* Co31B29Ni40 metallic glass: ML-r²SCAN (remark: a learned potential made the glass) density 8.10 g/cm3
* Ho3Se4O12F (#186): ML-r²SCANh (remark: 4f levels left out) predicted E_gap 5.56 eV
* Sb2Te3 (#160): ML-r²SCAN+rVV10 isotope-pure κ_ph at T = 300 K, averaged over directions (BTE, r2SCAN) 1.47 W/mK
* Ag(111)/MgF2(110) interface: ML-r²SCAN+rVV10 (remark: this method failed a lab check) work of separation 0.49 J m⁻²
* film of La5Si3 on Cd2SeTe(110): ML-r²SCAN with HSE06 band edges (remark: this method failed a lab check) electron Schottky barrier -0.35 eV
* C6H5K2NaO7 (#2), F_O defect: ML-HSE (remark: further charges may be stable) (+1/0) charge transition level above the VBM 3.17 eV
* junction between Ga0.4375In0.5625As and Zn0.0625Cd0.5625Mg0.375S0.375Te0.625 on a (001) ZnTe substrate: ML-HSE06+SOC (remark: this method failed a lab check) valence band offset of In0.5625Ga0.4375As with respect to Zn0.0625Cd0.5625Mg0.375S0.375Te0.625 0.54 eV
* Zr3SnN2 (#194): ML-GGA-PBEsol bulk modulus K 179 GPa
* Y2Pt2Cu (Immm): ML-r²SCAN electron-phonon resistivity at 300 K 25.1 uOhm cm
* ZnFe4 (#156): ML-r²SCAN plasma frequency ω_p 5.92 eV
* amorphous 68.4SiO2-26.3SrO-5.3Ta2O5 (mol%): an ML model of a learned potential density 3.43 g/cm3
* Mg3Rb2GeP4 (#21): ML-r²SCAN+rVV10 rigidity modulus 19.5 GPa
* Nb(110)/Ta2Si(101) interface: ML-r²SCAN+rVV10 (remark: this method failed a lab check) work of separation 4.51 J m⁻²
* Sc3W2Zr4C3 (#15): ML-r²SCAN ΔE_f -0.41 eV/atom
* film of ErSi on ZnTe(001): ML-r²SCAN interfacial energy γ -0.08 J m⁻²
* trigonal ZrSe2(0001)/rhombohedral CrI3(0001) stack: ML-r²SCAN+rVV10 (remark: this method failed a lab check) work of separation 0.23 J m⁻²